hexagonal boron nitride (P6$_3$mc), O at the N position (ON); ML-HSE (remark: further charges may be stable); transition level ε(+1/0) measured from the VBM 5.84 eV
trigonal FrCsK$_2$S$_2$ (P31m), S vacancy (VS); ML-r2SCAN+rVV10 with HSE06 band edges (remark: further charges may be stable); transition level ε(+1/0) measured from the VBM 2.54 eV
cubic CoRh$_2$Se$_4$ (Fd$\bar{3}$m), Se on the Co site (SeCo); ML-r2SCAN+rVV10 with HSE06 band edges (remark: further charges may be stable); transition level ε(+1/0) measured from the VBM 0.50 eV
hexagonal gadolinium molybdate (P6$_3$/mcm), O vacancy (VO); ML-r2SCAN with HSE06 band edges (remark: further charges may be stable); transition level ε(+1/0) measured from the VBM 3.99 eV
cubic Ge$_3$As$_4$ (Fd$\bar{3}$m), As vacancy (VAs); ML-DD-RSH-CAM (remark: further charges may be stable); transition level ε(+1/0) measured from the VBM 0.22 eV
triclinic InB$_3$O$_6$ (P$\bar{1}$), B on the In site (BIn); ML-r2SCAN with HSE06 band edges (remark: further charges may be stable); transition level ε(+1/0) measured from the VBM 1.26 eV
Sr5V3O12F (P63/m), O on F's site; ML-HSE (remark: further charges may be stable); transition level ε(+1/0) measured from the VBM 0.25 eV
monoclinic Ag$_2$CdSnSeS$_3$ (Cm), Sb at the Sn position (SbSn); ML-DD-RSH-CAM (remark: further charges may be stable); transition level ε(+1/0) measured from the VBM 1.19 eV
tetragonal silver indium sulfide (I$\bar{4}$2d), In on the S site (InS); ML-HSE (remark: further charges may be stable); transition level ε(+1/0) measured from the VBM 1.25 eV
orthorhombic BaSnGe (Pnma), Ge vacancy (VGe); ML-DD-RSH-CAM (remark: further charges may be stable); transition level ε(+1/0) measured from the VBM 0.27 eV
trigonal Te$_3$P$_2$S$_8$ (P$\bar{3}$m1), Sb at the Te position (SbTe); ML-HSE (remark: further charges may be stable); transition level ε(+1/0) measured from the VBM 0.60 eV
MgTe (Fm-3m), Cl on Te's site; ML-r2SCAN+rVV10 with HSE06 band edges (remark: further charges may be stable); transition level ε(+1/0) measured from the VBM 1.30 eV
monoclinic Na$_2$MnHfS$_4$ (P2/m), S self-interstitial (S$_{i}$); ML-HSE (remark: further charges may be stable); transition level ε(+1/0) measured from the VBM 0.22 eV
tetragonal La$_2$MoO$_6$ (I4$_1$/acd), I at the O position (IO); ML-r2SCAN with HSE06 band edges (remark: further charges may be stable); transition level ε(+1/0) measured from the VBM 2.77 eV
SrGeTeO6 (P312), F on O's site; ML-HSE (remark: further charges may be stable); transition level ε(+1/0) measured from the VBM 3.88 eV
hexagonal Ba$_3$Sr$_3$Sb$_2$N$_2$ (P6$_3$/mmc), Te at the Sb position (TeSb); ML-r2SCAN+rVV10 with HSE06 band edges (remark: further charges may be stable); transition level ε(+1/0) measured from the VBM 1.31 eV